{"compound": "trigonal Mg3Te2O", "space_group": "P3m1", "method": "ML-r2SCAN+rVV10 and r2SCAN", "electron polaron mass [m_e]": 0.281}